In (101) in contact with Sn-terminated orthorhombic perovskite-type CaSnO₃ (010) | ML-r²SCAN+rVV10 with HSE06 band edges | Schottky barrier Φn: 1.0 eV